Properties predicted by machine learning

## Ca3UO6 (space group P21/c), F on O's site
an ML model of the study of a defect (r²SCAN, against HSE06's band edges) results
remark: further charges may be stable
defect formation energy E_f (E_F at midgap, most favorable chemical potentials): -0.16 eV

## Ir (space group No. 225), dilute Ru solute
ML-r²SCAN results
ΔH_sol (elemental solute reference): -0.16 eV

## a-B0.55La0.45ON0.33
ML-r²SCAN results
remark: a learned potential made the glass
static relative permittivity ε_r: 15.7

## PdS2(001)/SmSF(001) junction
ML-r²SCAN+rVV10 with HSE06 band edges results
remark: 4f levels left out
valence band offset E_v(PdS2) − E_v(SmSF): 1.51 eV